A fitted model's guesses:

Within an ML model of the study of adsorption in HSE06+D4 (starting from r2SCAN+rVV10's structures), the (010) surface of CeFe2Al8 (Pbam) is found to have an E_ads(S) from HSE06+D4 of -2.64 eV.
Within ML-RPBE, the (001) surface of tetragonal SnAg2Fe4 (P4/nmm, tetragonal) is found to have a RPBE adsorption energy of H of 0.34 eV.